ML estimates for known or invented materials (not first-principles results).

crystal	symmetry	functional	sound velocity vT (shear mode) [km/s]
Mg4Co3In	P4/mmm	ML-r2SCAN	3.1